Machine-learning estimates, not calculations

| Formula | Theory | Remark | Work of separation W_sep [J/m^2] |
|---|---|---|---|
| orthorhombic V2MoO8 (010)/orthorhombic BaCu2Se2 (100) interface | ML-estimated r²SCAN+rVV10 | - | 1.32 |
| orthorhombic YSi (111)/olivine-type BeAl2O4 (100) interface | ML-estimated r²SCAN+rVV10 | this method failed a lab check: work of separation | 1.74 |